{"compound": "amorphous Ge0.18Sb0.22Te0.51Se0.09", "method": "ML-r²SCAN+rVV10", "remark": "a learned potential made the glass", "formation energy per atom (E_form) [eV atom⁻¹]": 0.00}
{"compound": "B2Mo3O12", "space_group": "P2_1/c", "system": "Mo-on-B antisite defect, growth conditions giving the lowest defect formation energy", "method": "ML-r²SCAN with HSE06 band edges", "remark": "further charges may be stable", "formation energy (EF = Eg/2) [eV]": 0.25}